Surrogate-model predictions

When the Sc_Al substitutional defect and one N atom in place of a host Al atom on neighbouring sites in wurtzite AlN (space group P63mc) is calculated with surrogate HSE06 (remark: shallow levels aren't counted), the -1/-2 level below the conduction band minimum is 1.93 eV.
We ran estimated HSE06 on a single Sb atom replacing Zr directly beside interstitial H in monoclinic ZrO2 (remark: shallow levels aren't counted) and found that its 0/-2 transition level relative to the CBM (downward) is 0.98 eV.
When one Mn atom in an interstitial position and the C-on-Ti substitution side by side in rutile TiO2 is calculated with ML-estimated HSE06 (remark: shallow levels aren't counted), the energy of the +5/+4 transition below the conduction band bottom is 3.1 eV.
We ran ML-estimated HSE06 on the Mo_Ga-Mn_i complex in β-Ga2O3 (remark: shallow levels aren't counted) and found that its distance of the +1/0 level below the conduction band is 0.72 eV.
When the Be_Hf-Cu_i pair in monoclinic HfO2 (space group P21/c) is calculated with estimated HSE06 (remark: shallow levels aren't counted), the depth of the +2/+1 level below the CBM is 5.14 eV.
We ran ML-HSE06 on a single O interstitial with P substituting for N as its nearest neighbour in wurtzite GaN (remark: shallow levels aren't counted) and found that its distance of the +4/+3 level below the conduction band is 2.99 eV.